Neural-network predictions for materials that may not exist:

With ML-r²SCAN+rVV10 shifted to the HSE06 gap, we obtain for Rb3FrBr4 [P63/m] a birefringence at 589 nm of 0.004.

With ML-r²SCAN+rVV10 shifted to the HSE06 gap, we obtain for Y$_{7}$In$_{7}$GaCuSe$_{23}$ [C2/c, No. 15] a birefringence at 589 nm of 0.15.

Calculations on RaPtO3 [Cmcm] with ML-r²SCAN shifted to the HSE06 gap yield a birefringence at 589 nm of 0.3.

Calculations on Ba$_{4}$La$_{2}$ScCoO$_{10}$ [P2$_{1}$, No. 4] with ML-r²SCAN+U shifted to the HSE06 gap yield a birefringence at 589 nm of 0.05.